Output of a DFT surrogate for real and hypothetical materials

## Ti3MgPt4 (space group #123)
ML-r2SCAN results
plasma frequency ω_p: 4.95 eV

## CaSnO3/LaScO3 on La0.5Y0.5Sc0.75Lu0.25O3(001)
an ML model of a dielectric-dependent hybrid+SOC results
remark: this method failed a lab check
conduction band offset (LaScO3 relative to CaSnO3): 2.31 eV

## C31H32BrN3O3 (space group P1)
ML-r2SCAN results
isotopically pure average lattice thermal conductivity at 300 K (r2SCAN, BTE): 1.19 W/(m K)

## BaZn9Al2 (space group #141)
ML-r2SCAN results
B_0: 72 GPa

## FeAmSeO6 (space group #163)
ML-r²SCAN+U results
electron effective mass: 7.4 mₑ

## ZrHC2 (space group P-62m), (10-10) surface
ML-r2SCAN results
work function φ: 3.51 eV

## Tm5Sb3 (space group #193)
ML-r2SCAN results
room-temperature resistivity: 71 uOhm cm

## GaAsP (6.25% P)/GaAsP (56.25% P) heterojunction on GaAs(110)
ML-HSE06+SOC results
remark: this method failed a lab check
conduction band offset (GaAs0.4375P0.5625 relative to GaAs0.9375P0.0625): 0.17 eV

## C2H8Cl2CoN4S2 (space group #9)
ML-HSE06 results
estimated bandgap energy: 3.78 eV

## Rb2CaP4O12 (space group I-4), neutral O vacancy, O-rich
ML-r2SCAN results
E_f: 4.00 eV

## LiPbF3 (space group #115)
ML-HSE06 results
electronic part of the relative permittivity (ε_el): 2.91

## ZrAsSe glass (atomic ratio Zr:As:Se = 42:8:50)
ML-r²SCAN+rVV10 results
remark: a learned potential made the glass
density: 5.67 g cm⁻³